Machine-learning estimates, not calculations

| formula | theory | remark | W_sep [J/m²] |
|---|---|---|---|
| film of NiAl(110) on CdF2(110) | surrogate r2SCAN+rVV10 | this method failed a lab check: a work of adhesion's change between two substrates | 1.42 |
| monoclinic Ni5Ge3(100) on cubic HfMo2(111) | surrogate r2SCAN+rVV10 | - | 4.79 |